Values estimated by a neural network (not first-principles results).

ML-r2SCAN meta-GGA run on CdTe(110) contacted by VN finished: interface energy = 0.9 J/m²
ML-r2SCAN meta-GGA run on Fe on ZnS(001) finished: interface energy = 3.3 J/m²
ML-r2SCAN meta-GGA run on PdH on BAs(001) finished: interface energy = 0.1 J/m²
ML-r2SCAN meta-GGA run on GaP(110) contacted by ZrZn2 finished: interface energy = 0.1 J/m²
ML-r2SCAN meta-GGA run on VIr3 on 3C-SiC(110) finished: interface energy = 2.1 J/m²
ML-r2SCAN meta-GGA run on ZnO(000-1) contacted by Ti3Ga finished: interface energy = -4.9 J/m²
ML-r2SCAN meta-GGA run on c-BN(001) contacted by ScCu2Ga finished: interface energy = 3.1 J/m²
ML-r2SCAN meta-GGA run on InGaP2(110) contacted by Eu finished: interface energy = -2.7 J/m²
ML-r2SCAN meta-GGA run on ZnS(001) contacted by Lu5Si3 finished: interface energy = -1.1 J/m²
ML-r2SCAN meta-GGA run on RhSi on In2AsP(001) finished: interface energy = 1.2 J/m²
ML-r2SCAN meta-GGA run on CdSe(000-1) contacted by Er3Si5 finished: interface energy = -1.0 J/m²
ML-r2SCAN meta-GGA run on InP(110) contacted by AuIn2 finished: interface energy = 0.7 J/m²